# Estimates from a network trained on simulations (not simulated directly)

[ML-r2SCAN meta-GGA] Ba₂GeS₄ (space group Pnma), neutral vacant Ba site, Ba-rich conditions: formation energy = 7.31 eV